Neural-network predictions for possibly hypothetical materials (not simulated directly).

We ran ML-r2SCAN on amorphous Ta43H36N21 at 2.247 g/cm³ (remark: a learned potential made the glass) and found that its zero-frequency dielectric constant is 16.
When the Al0.25In0.75P/Ge0.96875Si0.03125 heterojunction grown on InP(001) is calculated with ML-HSE06 with spin–orbit coupling (remark: this method failed a lab check), the conduction band offset Ec(Si0.03125Ge0.96875) − Ec(In0.75Al0.25P) is -0.5 eV.
When the NiNb9O15 (01-2) surface (#2) is calculated with an ML model of the study of adsorption in HSE06+D4 (starting from r²SCAN's structures), the ΔE_H* (HSE06+D4) is -0.8 eV.
We ran ML-HSE06 on La2Zn3In8O18 (#147) and found that its predicted VBM–CBM gap is 2.9 eV.